Surrogate-model predictions

I4̄2d AgGaSe₂(101) with a Fm3̄m Cu(110) overlayer was studied in ML-r2SCAN+rVV10 (remark: this method failed a lab check: work of separation), where its work of separation (WoS) equals 1.65 J/m2.
Within ML-r2SCAN+rVV10, Pm3̄m TmAu(100) with a Pm3̄n V₃Sb(100) overlayer is found to have a work of separation (WoS) of 3.29 J/m2.
Within ML-r2SCAN+rVV10, R3̄m CaCN₂(112̄0) with a Pnma GdScO₃(001) overlayer is found to have a work of separation (WoS) of 1.55 J/m2.
Within ML-r2SCAN+rVV10, Pbca PdS₂(001) with a Cmcm ScGe₂(010) overlayer (remark: this method failed a lab check: work of separation) is found to have a work of separation (WoS) of 1.42 J/m2.
Within ML-r2SCAN+rVV10, Fd-3m MgCu2(111) on R-3c InF3(0001) (remark: this method failed a lab check: work of separation) is found to have a work of separation (WoS) of 2.28 J/m2.
P3̄m1 TiSe₂(0001) with a Pnma TiSi(110) overlayer was studied in ML-r2SCAN+rVV10, where its work of separation (WoS) equals 0.89 J/m2.
C2/m Ni3Sn4(001) on Fm-3m Au(110) was studied in ML-r2SCAN+rVV10, where its work of separation (WoS) equals 2.25 J/m2.
Within ML-r2SCAN+rVV10, Pm3̄m ScPt(111) with a P3̄m1 Ta₂C(0001) overlayer is found to have a work of separation (WoS) of 3.83 J/m2.